{"compound": "Y4BiSe3", "space_group": "#139", "method": "ML-r2SCAN", "atomic volume [Å³ per atom]": 25.9}